Output of a DFT surrogate for real and hypothetical materials

| Compound | Method | Remark | Form. energy [eV/atom] |
|---|---|---|---|
| glassy Mg–Ta–Si–O (16.5 at.% Mg, 13.5 at.% Ta, 6.6 at.% Si and 63.4 at.% O) | ML-DFT (r2SCAN) | a learned potential made the glass | -2.96 |